formula, symmetry, theory, remark, result
TbSnO3F(110) slab, C2/m, ML-r2SCAN meta-GGA, 4f levels left out, ionization energy 6.78 eV
Co2FeMg4, Fd-3m, ML-DFT (PBEsol), -, phonon-limited resistivity at 300 K 38.8 μΩ cm
LaCuOI2, P21/m, ML-r2SCAN meta-GGA, -, shear modulus 11.7 GPa
Cu2Sn2Se3S, C2, ML-r²SCAN+rVV10, -, energy of formation -0.33 eV/atom